Estimates, from a fitted model

# ML-estimated melting point [kelvin]; ML-estimated shear modulus [GPa]; ML-estimated Debye temperature [K]
HgGa2ZrSe6 | 1161 18.2 194
NbSI3 | 740 9.2 133
Ga0.08Ge0.92 | 780 40.9 330
RbCaBr3 | 970 9.3 161
Ga3Ag | 487 22.4 236
Rh13Pt57 | 1815 74 256
EuI3 | 841 8.4 116
Zn0.4Cd2.6Sb1.4925Bi0.4975Te0.01 | 658 13.3 141